Within ML-HSE, La₂O₅C [C2/c, no. 15] is found to have a high-frequency relative permittivity of 3.5.
non-crystalline Ge₅₆As₂₃Te₁₀Se₁₁ was studied in ML-r2SCAN+rVV10 (remark: a learned potential made the glass), where its Young's modulus of elasticity equals 47 GPa.
Within ML-r2SCAN with HSE06 band edges, β-Ga₂O₃(001) with a V₅Si₃ overlayer (remark: this method failed a lab check) is found to have an electron barrier height of 0.2 eV.
Within ML-r2SCAN+rVV10, Hf4In2C3Sb2 [P-3m1] is found to have a ΔH_f of -0.7 eV/atom.
Within ML-DD-RSH-CAM, the Cu_Li defect in LiBTeO₅ [P2₁/c, no. 14] (remark: further charges may be stable) is found to have a (0/+) level relative to the valence band maximum of 4.5 eV.
Within ML-r²SCAN, LaNbS3(TeS3) [P-1] is found to have an isotopically pure average lattice thermal conductivity at 300 K (r2SCAN, BTE) of 1.3 W/m·K.
Ag2AsS2 [P21212] was studied in ML-r²SCAN, where its high-frequency relative permittivity equals 9.
non-crystalline 25B₂O₃–41.2SiO₂–33.8ZnO (mol%) was studied in ML-r2SCAN+rVV10 (remark: a learned potential made the glass), where its Young's modulus of elasticity equals 51 GPa.
Ir₆SnZn₃Sc₃Sr₃ [R3̄m, no. 166] was studied in ML-r2SCAN, quasi-harmonic to first order, where its mean linear thermal expansion coefficient at 300 K from r2SCAN equals 10 ppm/°C.
Within ML-r²SCAN, BiAsO₃ [P1̄, no. 2] is found to have an effective mass (holes) of 1.7 m_e.
Bi₃Y₃Se₂SO₆ [P4/mmm, no. 123] was studied in ML-r²SCAN, where its bulk elastic modulus equals 85 GPa.
Within ML-r²SCAN, a-HfO₂ with a Re₃Pb metal gate, with 2 interfacial O atoms per nm² (remark: a learned potential made the glass; this method failed a lab check) is found to have an effective work function of 4.8 eV.